Provenance: each value below was estimated by a machine-learned model emulating the named method, and none was calculated or measured. Some random noise has been added.

Using ML-estimated r2SCAN, we find that the work of separation for a layer of TiN(001) on a substrate of ReB2(11-20) (rhenium diboride structure) with 0.62 ML of O sandwiched between them (remark: not checked against measurements) is 1.4 J/m².
The film-substrate work of separation (including relaxation, with the impurity remaining on the surface where it is more stable) obtained with ML-estimated r2SCAN+rVV10 for Os(0001) in contact with wurtzite-type ZnO(10-10) across an interface containing B at 4.0 atoms per nm² (remark: this method failed a lab check: a work of adhesion's change between two substrates) is about 2.5 J/m2.
For a layer of Cr(110) on a substrate of N-ended ε-TaN-type TaN(11-21) with 0.25 ML of Al sandwiched between them (remark: not checked against measurements), the relaxed separation energy per unit area expected from ML-estimated r2SCAN is about 3.0 J/m2.
ML-estimated r2SCAN+rVV10 predicts the relaxed separation energy per unit area for NiAl(110) deposited over C impurities at 3.4e14 cm⁻² on Al-ended 211 MAX-type Ti2AlC(0001) (remark: this method has passed no lab check, and failed one on pairs that react) to be 2.6 J/m2.
With the ML-estimated r2SCAN functional, the relaxed separation energy per unit area for Sn(100) on spinel-type ZnAl2O4(001) with B impurities at 1.4e15 cm⁻² between them (remark: not checked against measurements) works out to 0.44 J/m².
We report the ML-estimated r2SCAN relaxed separation work (lower of the values for leaving the impurity on the film or on the substrate) for the Cu(111)/IrO2(101) (rutile structure) junction incorporating O at 0.78 monolayer coverage (remark: not checked against measurements) as 1.8 J/m².
